Calculated results with some random noise added

monoclinic HfO2, Ca replacing a Hf atom paired with a Cu interstitial; approximate HSE06; transition level above valence band (0/-1): 3.09 eV